{"compound": "GaAgBa4O6", "space_group": "Cmcm", "system": "vacant O site", "method": "ML-DD-RSH-CAM", "remark": "further charges may be stable", "donor level (+/0) above Ev [eV]": 2.63}
{"compound": "InGa7As8", "space_group": "C2", "system": "As-on-Ga antisite", "method": "ML-HSE", "remark": "further charges may be stable", "donor level (+/0) above Ev [eV]": 0.79}
{"compound": "Ti2N2O", "space_group": "Cmc2_1", "system": "Cr-on-Ti substitution", "method": "ML-r²SCAN", "remark": "further charges may be stable", "donor level (+/0) above Ev [eV]": 0.97}
{"compound": "BaZrO3", "space_group": "Pm-3m", "system": "Nb on Zr's site", "method": "ML-DD-RSH-CAM", "remark": "further charges may be stable", "donor level (+/0) above Ev [eV]": 4.39}
{"compound": "Bi2O3", "space_group": "P-421c", "system": "Ni on Bi's site", "method": "ML-HSE", "remark": "further charges may be stable", "donor level (+/0) above Ev [eV]": 0.26}
{"compound": "GaIn4B3As8", "space_group": "Pmc2_1", "system": "As-on-Ga antisite", "method": "ML-HSE", "remark": "further charges may be stable", "donor level (+/0) above Ev [eV]": 0.38}
{"compound": "LiSi2N3", "space_group": "Cmc2_1", "system": "Pr-on-Li substitution", "method": "ML-HSE", "remark": "further charges may be stable; 4f levels left out", "donor level (+/0) above Ev [eV]": 4.76}
{"compound": "TaAlO4", "space_group": "P4_2/n", "system": "Cl-on-O substitution", "method": "ML-HSE", "remark": "further charges may be stable", "donor level (+/0) above Ev [eV]": 4.45}
{"compound": "La2GaP3", "space_group": "Cc", "system": "P-on-Ga antisite", "method": "ML-r2SCAN with HSE06 band edges", "remark": "further charges may be stable", "donor level (+/0) above Ev [eV]": 0.72}
{"compound": "Ca3MoO6", "space_group": "R-3", "system": "O vacancy", "method": "ML-r2SCAN with HSE06 band edges", "remark": "further charges may be stable", "donor level (+/0) above Ev [eV]": 3.69}
{"compound": "AlCuO2", "space_group": "R-3m", "system": "H interstitial", "method": "ML-DD-RSH-CAM", "remark": "further charges may be stable", "donor level (+/0) above Ev [eV]": 1.12}
{"compound": "tetragonal double perovskite GaSr2SbO6", "system": "H interstitial", "method": "ML-r2SCAN with HSE06 band edges", "remark": "further charges may be stable", "donor level (+/0) above Ev [eV]": 3.19}